Values estimated by a neural network for possibly hypothetical materials:

1. melt-quenched amorphous Ga0.04Te0.89Se0.07: ML-r²SCAN+rVV10 (remark: a learned potential made the glass) mean coordination number ⟨r⟩ 2.3
2. CaZn3B2H10O12 (space group No. 15): ML-r²SCAN+rVV10 conduction-band effective mass along c 0.51 m_0
3. B14H9CuN6S (space group No. 40): ML-r²SCAN+rVV10 density of states effective mass of holes 5.3 m_0
4. AuSn(10-11) [P63/mmc]/Ga2Se3(010) [Cc] stack: ML-r²SCAN+rVV10 shortest nearest-neighbor distance across the interface 2.52 Å